Approximate values from a learned model for known or invented materials:

We ran ML-r2SCAN + SOC on Cs2CaCeSe4 [Pm] and found that its VB spin splitting is 0.21 meV. We ran ML-DFT (r2SCAN) on Sb6Zn2Sn [Immm] and found that its cohesion energy is 2.36 eV atom⁻¹. We ran ML-r2SCAN+rVV10 shifted to the HSE06 gap on Ca6Zn6ZrS14 [I4/mcm] and found that its direct absorption onset at α = 1 μm⁻¹ is 2.78 eV. When Ca18Te3Se5S10 [P-421c] is calculated with ML-r2SCAN+rVV10 and r2SCAN, the binding energy E_pol of a hole polaron is 70 meV. We ran ML-r2SCAN + SOC on PbV2Br4 [Cmmm] and found that its VB spin splitting is 0.00 meV. When K2Tl2PbBr6 [C2/m] is calculated with ML-r2SCAN+rVV10 shifted to the HSE06 gap, the birefringence Δn at 589 nm is 0.073. When Pt4Cu3Hg2 [P4/m] is calculated with ML-DFT (r2SCAN), the wavelength at the reflectance minimum is 524 nm. When Sr4RhAg3 [Pmm2] is calculated with ML-DFT (r2SCAN), the max. plasma freq. is 3.93 eV. When Ti2MnGa5 [P4/mmm] is calculated with ML-DFT (r2SCAN), the density of states at the Fermi level is 0.389 per eV per atom. We ran ML-DFT (r2SCAN) on Ca2Zr4Ti4C9 [R-3m] and found that its crystal density is 5.00 g/cm^3. We ran ML-r2SCAN shifted to the HSE06 gap on Li2AcPuO6 [P21/c] and found that its long-wavelength index of refraction is 2.15. We ran ML-r2SCAN+U on InVCl2F [P4/mmm] and found that its total magnetic moment per atom is 0.000 μB per atom.